ML-r²SCAN+U on a learned potential's paths predicts that Al vacancy diffusion in AlYO3 (No. 167) (ion charge: 3, path: the easiest) has a barrier height for migration of 2.91 eV.

ML-r²SCAN on a learned potential's paths predicts that Pt_i migration in MnPt2Te6 (No. 12) (path: the easiest) has a barrier height for migration of 1.10 eV.

ML-HSE06 on a learned potential's paths predicts that Cs_i migration in CsRb2SrCl5 (No. 71) (ion charge: 1, path: the easiest) has a barrier height for migration of 0.19 eV.

ML-HSE06 on a learned potential's paths predicts that K vacancy diffusion in KNaLiP7 (No. 61) (ion charge: 2, path: the easiest) has a barrier height for migration of 0.60 eV.

ML-r²SCAN on a learned potential's paths gives Ge_i migration in TiVGeSi3 (No. 151) (path: the easiest) a barrier height for migration of 0.30 eV.

ML-r²SCAN on a learned potential's paths predicts that Al vacancy diffusion in Sr2CaMg13AlPt7 (No. 62) (path: the easiest) has a barrier height for migration of 1.91 eV.

ML-r²SCAN on a learned potential's paths predicts that Au_i migration in ScAuIn2 (No. 123) (path: the easiest) has a barrier height for migration of 0.37 eV.

ML-HSE06 on a learned potential's paths gives Ag_i migration in AgCd2InS4 (No. 31) (ion charge: 1, path: the easiest) a barrier height for migration of 0.24 eV.

ML-r²SCAN+U on a learned potential's paths predicts that O vacancy diffusion in AlWO4 (No. 12) (ion charge: -2, path: the easiest) has a barrier height for migration of 1.26 eV.

ML-r²SCAN on a learned potential's paths predicts that Ta vacancy diffusion in Ta2WC3 (No. 194) (path: the easiest) has a barrier height for migration of 3.98 eV.

ML-r²SCAN on a learned potential's paths predicts that C vacancy diffusion in Mn3C4 (No. 71) (path: the easiest) has a barrier height for migration of 1.26 eV.

ML-r²SCAN+rVV10 on a learned potential's paths predicts that Ag vacancy diffusion in AgCdAlSe3 (No. 8) (ion charge: 1, path: the easiest) has a barrier height for migration of 0.52 eV.

ML-r²SCAN on a learned potential's paths predicts that Ga vacancy diffusion in GaBN2 (No. 33) (ion charge: 2, path: the easiest) has a barrier height for migration of 1.67 eV.

ML-r²SCAN on a learned potential's paths gives N vacancy diffusion in ZrN (No. 187) (path: the easiest) a barrier height for migration of 3.42 eV.

ML-r²SCAN on a learned potential's paths predicts that Y migration by the vacancy mechanism in Y3Fe2Al (P4/mmm) (path: the easiest) has a barrier height for migration of 0.64 eV.

ML-HSE06 on a learned potential's paths predicts that Sb vacancy diffusion in TaSbSe4 (No. 52) (ion charge: 3, path: the easiest) has a barrier height for migration of 1.07 eV.